{"formula": "RbInPaCl6", "sg": "P21/c, monoclinic", "xc": "ML-r2SCAN+rVV10", "electron effective mass m* [m_0]": 30}